Approximate values from a learned model for known or invented materials

Compound & Symmetry & Method & Result \\
\hline
CaYHf$_2$N$_4$(1 1 0) surface & No. 10 & ML-r2SCAN & surface energy σ 1.35 J/m^2 \\
C$_{16}$H$_{15}$IN$_2$ & No. 2 & ML-r2SCAN+rVV10 & average lattice thermal conductivity κ$_L$ at 300 K without isotope scattering (Boltzmann transport equation, r2SCAN) 1.30 W/(m K) \\